The following values are all machine-learning estimates of the named functional's results, rather than calculations or measurements. Some random noise has been added.

The ML-predicted DFT (r2SCAN) prediction for the work of separation (relaxed separated slabs minus the joined interface, per unit area, with the impurity on its preferred side) of the interface between TiN(001) and CoSi(110) containing O at 0.42 monolayer coverage (remark: not checked against measurements) is 1.2 J/m².
The entry for the CuZn(110)/ZrN(001) junction incorporating N at 5.3 atoms per nm² (remark: this method has passed no lab check, and failed one on pairs that react) records the ML-predicted r²SCAN+rVV10 film-substrate work of separation (including relaxation, with the impurity remaining on the surface where it is more stable) as about 2.6 J/m².
Property: relaxed adhesion energy (work per area to split the interface, minimized over which surface keeps the impurity); system: the NiAl(110)/Y-terminated YB2(11-21) interface with 4.9 atoms of S per square nanometre (remark: this method has passed no lab check, and failed one on pairs that react); ML-predicted r²SCAN+rVV10 value: 0.9 J/m².
ML-predicted r²SCAN+rVV10 predicts the relaxed separation work for AlN(10-10) covered first with Mn at 4.9 atoms per nm² and then with Al(111) (remark: this method failed its lab check) to be 2.15 J/m².
When the Cu(111)/Sr2TiO4(001) interface with F at 1 monolayer coverage (remark: not checked against measurements) is treated with ML-predicted DFT (r2SCAN), the work of separation (relaxed separated slabs minus the joined interface, per unit area, with the impurity on its preferred side) is about 1.35 J/m².
